These calculated values have been blurred a little, so none is exact

monoclinic hafnium zirconium oxide (HfZrO₄) (Pc, No. 7), C incorporated on the O sublattice neighboring La incorporated on the Zr sublattice (C_O–La_Zr), modeled as an ordered alloy / approximate HSE06 (remark: the host may rearrange around C_O–La_Zr(+3); the host may rearrange around C_O(+4)) / binding energy (positive if they attract) (C_O(+4) + La_Zr(-1) → C_O–La_Zr(+3)) 0.84 eV
4H-SiC (P6₃mc, No. 186), Ga incorporated on the Si sublattice neighboring vanadium incorporated on the Si sublattice / approximate HSE06 / transition level above valence band (-1/-2) 2.46 eV
θ-Al₂O₃ (C2/m, No. 12), Mg incorporated on the Al sublattice neighboring Si incorporated on the Al sublattice (Mg_Al–Si_Al) / approximate HSE06 / binding energy (positive if they attract) (between neutral defects) 6.39 eV
2H-WSe₂, Cl incorporated on the Se sublattice neighboring the W vacancy (Cl_Se–V_W) / approximate HSE06 / binding energy (positive if they attract) (between neutral defects) 2.22 eV
wurtzite BeO, O-vacancy-assisted migration of O-site N, singly negative / approximate r2SCAN (remark: At the highest saddle the closed shell isn't the lowest electronic state) / migration barrier (within the (0 0 1) plane) 5.2 eV
monoclinic HfO₂ (P2₁/c, No. 14), Ca incorporated on the Hf sublattice neighboring F incorporated on the O sublattice (Ca_Hf–F_O) / approximate HSE06 (remark: the host may rearrange around Ca_Hf(0)) / binding energy (positive if they attract) (between neutral defects) 4.84 eV
diamond cubic Si (Fd-3m), Sb on Si's site next to interstitial N / approximate HSE06 / transition level above valence band (+2/+1) 0.69 eV
tetragonal SnO, F incorporated on the O sublattice neighboring the O vacancy (F_O–V_O) / approximate HSE06 / transition level below conduction band (+3/+1) 0.5 eV
α-quartz SiO2 (P3221), As on Si's site next to P on Si's site / approximate HSE06 (remark: the host may rearrange around As_Si–P_Si(-2)) / binding energy (positive if they attract) (As_Si(-1) + P_Si(-1) → As_Si–P_Si(-2)) 0.77 eV
m-ZrO₂, Nb incorporated on the Zr sublattice neighboring Y incorporated on the Zr sublattice (Nb_Zr–Y_Zr) / approximate HSE06 (remark: the host may rearrange around Y_Zr(+1)) / binding energy (positive if they attract) (Fermi level at the host's own trapped hole's level) 0.07 eV
alpha-Ge, monovacancy neighboring interstitial Li (V_Ge–Liᵢ) / approximate HSE06 (remark: the atom fills the vacancy) / binding energy (positive if they attract) (v_Ge(-4) + Li_i(+1) → v_Ge–Li_i(-3)) 1.88 eV
zinc-blende AlAs (F-43m, No. 216), O incorporated on the As sublattice neighboring the As vacancy (O_As–V_As) / approximate HSE06 (remark: the host may rearrange around O_As–v_As(0); the host may rearrange around O_As–v_As(-1); O_As–v_As can rearrange into a lower defect) / transition level below conduction band (0/-1) 0.63 eV
cubic magnesium oxide (MgO) (Fm-3m, No. 225), N incorporated on the O sublattice neighboring Ti incorporated on the Mg sublattice (N_O–Ti_Mg) / approximate HSE06 / transition level above valence band (+2/+1) 0.8 eV
wurtzite AlN, S incorporated on the N sublattice neighboring the N vacancy (S_N–V_N) / approximate HSE06 / binding energy (positive if they attract) (S_N(0) + v_N(-1) → S_N–v_N(-1)) 1.95 eV
β-Ga2O3 (C2/m), Be on Ga's site next to Si on Ga's site / approximate HSE06 / binding energy (positive if they attract) (Be_Ga(-1) + Si_Ga(+1) → Be_Ga–Si_Ga(0)) 0.35 eV
wurtzite GaN (P63mc), Al on Ga's site next to a vacancy of Ga / approximate HSE06 / binding energy (positive if they attract) (Al_Ga(0) + v_Ga(0) → Al_Ga–v_Ga(0)) -0.24 eV
wurtzite ZnO (P6₃mc, No. 186), N incorporated on the O sublattice neighboring S incorporated on the O sublattice (N_O–S_O) / approximate HSE06 (remark: N_O–S_O can rearrange into a lower defect) / binding energy (positive if they attract) (N_O(-1) + S_O(0) → N_O–S_O(-1)) 0.01 eV
β-Si3N4 (P63/m), B on Si's site next to Ge on Si's site / approximate HSE06 / binding energy (positive if they attract) (B_Si(-1) + Ge_Si(0) → B_Si–Ge_Si(-1)) 0.22 eV
Si2N2O (Cmc21), O on N's site next to a vacancy of N / approximate HSE06 (remark: some electrons of O_N(-3) may be the host's own; v_N can rearrange into a lower defect) / binding energy (positive if they attract) (Fermi level at the conduction band's bottom) -0.57 eV
h-BN (P6₃/mmc, No. 194), Si incorporated on the B sublattice (Si_B) / approximate HSE06 / transition level above valence band (0/-1) 4.19 eV
GeO2 (P42/mnm), Cl migration by the interstitial mechanism, rutile, charge +1 / approximate r2SCAN / migration barrier (along [0 0 1]) 0.78 eV
2H-WS₂ (P6₃/mmc, No. 194), Mo incorporated on the W sublattice neighboring N incorporated on the S sublattice (Mo_W–N_S) / approximate HSE06 / binding energy (positive if they attract) (Mo_W(0) + N_S(-1) → Mo_W–N_S(-1)) 0.03 eV
hexagonal La₂O₃ (P-3m1, No. 164), Ge incorporated on the La sublattice neighboring the O vacancy (Ge_La–V_O) / approximate HSE06 / transition level above valence band (-1/-3) 4.45 eV
tetragonal SrTiO₃, interstitial vanadium diffusion, net charge +5 / approximate r2SCAN / migration barrier (in all three dimensions) 1.77 eV
cubic diamond (C), substitutional O atom neighboring a substitutional Sn atom (O_C–Sn_C) / approximate HSE06 / binding energy (positive if they attract) (between neutral defects) 2.96 eV
zircon-type ZrSiO₄, interstitial Ge diffusion, net charge +4 / approximate r2SCAN (remark: r2SCAN's barrier changed by +0.51 eV from the smaller supercell to the larger, so it may not be converged in the cell's size) / migration barrier (along [0 0 1]) 1.2 eV
TiO2 (I41/amd), Ga migration by the interstitial mechanism, anatase, charge +3 / approximate HSE06 / migration barrier (in all three dimensions) 0.73 eV
rhombohedral LaAlO₃, interstitial Si diffusion, net charge 0 / approximate r2SCAN (remark: r2SCAN's barrier changed by -0.34 eV from the smaller supercell to the larger, so it may not be converged in the cell's size) / migration barrier (in all three dimensions) 1.91 eV
rhombohedral YOF, interstitial Zr diffusion, doubly positive, unpaired electrons: 2 / approximate r2SCAN (remark: In r2SCAN the search met a form with two or more host atoms on other elements' sites, 4.4 eV under the path's top; If the spin changes on the way, to 0 unpaired electrons, the barrier in r2SCAN could be as low as 4.44 eV; If the spin changes on the way, to 0 unpaired electrons, the barrier in HSE06 could be as low as 4.43 eV) / migration barrier (within the (0 0 1) plane) 5.29 eV
fcc Au, interstitial F diffusion / approximate r2SCAN / migration barrier (in all three dimensions) 0.47 eV
fcc Cu, interstitial F diffusion / approximate r2SCAN / migration barrier (in all three dimensions) 0.76 eV
rock-salt TaC, Ta-vacancy-assisted migration of Ta-site Mn / approximate r2SCAN (remark: The lowest form has the vacancy as far from the guest as the definition allows, so they may repel, and be kept together only by the definition) / migration barrier (in all three dimensions) 4.94 eV